Surrogate-model predictions

| Formula | Functional | Remark | W_sep [J m⁻²] |
|---|---|---|---|
| Fd-3m YNi2(100) on F-43m GaAs(100) | ML-predicted r2SCAN+rVV10 | this method failed a lab check: work of separation | 2.64 |
| IrGe (011) on top of KSmS2 (0001) | ML-predicted r2SCAN+rVV10 | this method failed a lab check: work of separation | 0.34 |
| LiC (011) on top of cubic C (100) | ML-predicted r2SCAN+rVV10 | - | 1.47 |
| Cr3C (011) on top of Fe4N (100) | ML-predicted r2SCAN+rVV10 | - | 5.51 |
| Fd-3m LaPt2(111) on Pm-3m VIr3(111) | ML-predicted r2SCAN+rVV10 | - | 3.79 |
| Ir (001)/OsO2 (101) (rutile structure) interface | ML-predicted r2SCAN+rVV10 | this method has passed no lab check, and failed one on pairs that react | 3.2 |
| PrMg (110) on top of RbF (100) | ML-predicted r2SCAN+rVV10 | this method failed a lab check: work of separation | 0.36 |
| TmNiSb (110) on top of GaSb (110) | ML-predicted r2SCAN+rVV10 | - | 1.94 |